ML-r2SCAN+rVV10 gives NbP4S10Cl5 (space group P-1) an effective hole mass of 5.3 m0.
ML-HSE06 with spin-orbit coupling where it matters, averaged at 300 K, over all directions gives GeSiTe$_{3}$ (space group No. 2) an average hole effective mass (HSE06) of 0.90 m0.
ML-HSE06 with spin-orbit coupling where it matters, averaged at 300 K predicts that CaPbSe$_{2}$ (space group No. 141) (carriers: both) has an average hole effective mass (HSE06) of 0.201 m0.
ML-r²SCAN predicts that CsN$_{3}$ (space group No. 140) has an effective hole mass of 4.2 m0.
ML-r2SCAN+rVV10 gives K$_{2}$Ag$_{2}$HfS$_{4}$ (space group No. 21) an effective hole mass of 0.97 m0.
ML-r²SCAN predicts that Li$_{3}$Y$_{2}$GaS$_{6}$ (space group No. 12) has an effective hole mass of 1.00 m0.
ML-r²SCAN predicts that NaBaRhH6 (space group Cmme) has an effective hole mass of 4.2 m0.
ML-r²SCAN gives AgCa$_{3}$WO$_{6}$ (space group No. 167) an effective hole mass of 5.6 m0.